{"compound": "Tb3AlBr3", "space_group": "Pm-3m", "method": "ML-r²SCAN+rVV10", "700–1350 nm absorption cross section per volume of a sphere in water in the small-particle limit [μm²/μm³]": 9}
{"compound": "Rb3Gd2I9", "space_group": "P63/mmc", "method": "ML-r²SCAN+rVV10", "phonon free energy at 50 K [meV per atom]": 9}